Approximate values: calculated results with some random noise added.

Approximate r2SCAN with HSE06 band edges puts the electron barrier for RuZn3 on 3C-SiC(110) (remark: this method failed its lab check) at about 1.10 eV.
The electron barrier that approximate r2SCAN with HSE06 band edges assigns to CoSi2 on ZnO(10-10) (remark: this method failed its lab check) is -0.1 eV.
The predicted electron barrier for Hf5Si3 on Si(100), with segregated Er (remark: this method failed its lab check; 4f levels left out), using approximate r2SCAN with HSE06 band edges, is about 0.80 eV.
Using approximate r2SCAN with HSE06 band edges, we find that the electron barrier for Cr3Ge on SiGe(100) is 0.2 eV.
The approximate r2SCAN with HSE06 band edges functional places the electron barrier for Ni on ZnO(0001) (remark: this method failed its lab check) at 0.54 eV.
Checked the approximate r2SCAN with HSE06 band edges electron barrier for NiZn on AlGaN2(0001) (remark: this method failed its lab check) and got 1.31 eV.
With exchange and correlation described by approximate r2SCAN+rVV10 with HSE06 band edges, the electron barrier for Fm-3m Co2FeGa(110) on F-43m BP(110) (remark: this method failed a lab check: a barrier's change between two metals on one substrate) is about 1.00 eV.
At the approximate r2SCAN+rVV10 with HSE06 band edges level, the electron barrier for the trigonal Ta2C(01-11)/tetragonal PdSe(110) contact (remark: this method failed a lab check: a barrier's change between two metals on one substrate) is 0.00 eV.
In the case of ML MoTe2/Ir(110) (remark: this method failed a lab check: a barrier's change between two contacts, against spectra), the electron barrier from approximate r2SCAN+rVV10 with HSE06 band edges is 1.0 eV.
With the approximate r2SCAN+rVV10 with HSE06 band edges functional, the electron barrier for the cubic PtAl(100)/cubic AlP(100) contact (remark: this method failed a lab check: a barrier's change between two metals on one substrate) works out to about 1.12 eV.
When Rh2Sn on 4H-SiC(000-1) (remark: this method failed its lab check) is treated with approximate r2SCAN with HSE06 band edges, the electron barrier is about 1.2 eV.
Approximate r2SCAN with hybrid band edges puts the electron barrier for the a-Lu2Zn2O5/Si heterojunction (remark: a learned potential made the glass; this method failed its lab check) at about 0.79 eV.
For the rhombohedral Sb(01-15)/orthorhombic Sr2Si(001) contact (remark: this method failed a lab check: a barrier's change between two metals on one substrate), approximate r2SCAN+rVV10 with HSE06 band edges gives the electron barrier as 0.57 eV.
The approximate r2SCAN with HSE06 band edges functional places the electron barrier for Re on In2AsP(110) (remark: this method failed a lab check: a barrier's change between two contacts on one III–V crystal; this method failed a lab check: a barrier's change between two nitrides or other such compounds on Si or Ge) at -0.25 eV.
The table lists the approximate r2SCAN+rVV10 with HSE06 band edges electron barrier for I4/mmm MoSi2(001) on P21/c TaON(11-1) (remark: this method failed a lab check: a barrier's change between two metals on one substrate) as 0.45 eV.
